Estimates, from a fitted model

# ML-estimated formation enthalpy per atom [eV/atom]; ML-estimated T_m [K]; ML-estimated Debye temperature Θ_D [K]
Ba3Ge2Te7: -1.1, 1194, 147
Ce₂OC₃: -1.3, 2081, 338
CuNb₃Se₈: -0.8, 1404, 227
Cu₃AuSe₂ (#214): -0.17, 1086, 185
Nb₁₀.₈₃Co₂.₁₇ (#166): -0.05, 1781, 314
CaAuO: -1.9, 1614, 249
ScW₃: 0.01, 2720, 345
CdBiTe2I (C2/m): -0.37, 885, 140
NdSe₂: -1.8, 1863, 251
LaGdO₃: -3.8, 2516, 384
Y₃Co₈Si₄: -0.63, 1783, 472
Ce₇Pt₃: -0.78, 1274, 152
Ni₃Pb₄: -0.01, 857, 185
Sn₀.₃Ge₀.₇Se: -0.34, 820, 203
Ca6Al10O21: -3.4, 2013, 527
Cu(ScO₂)₂: -3.0, 1923, 520